formula  theory  Schottky barrier height for electrons [eV]
interface between Sb (0001) and Y₂SiO₅ (1̄11) (X2 oxyorthosilicate type)  ML-r2SCAN+rVV10 with HSE06 band edges  3.5
interface between Au (001) and Sc₂O₃ (110) (bixbyite type)  ML-r2SCAN+rVV10 with HSE06 band edges  3.1
interface between CuZn (110) and Si₂N₂O (110) (sinoite type)  ML-r2SCAN+rVV10 with HSE06 band edges  4.2
interface between Tl (0001) and BeO (112̄0) (wurtzite type)  ML-r2SCAN+rVV10 with HSE06 band edges  4.4